Estimated by a model fitted to DFT

D019 Ti3Al(0001)/cubic KZnF3(110) interface / ML-r2SCAN+rVV10 (remark: this method failed a lab check: work of separation) / ideal work of separation (W_sep): 2.05 J m⁻²
body-centered cubic Na(100)/tetragonal NbPd3(001) interface / ML-r2SCAN+rVV10 / ideal work of separation (W_sep): 1.5 J m⁻²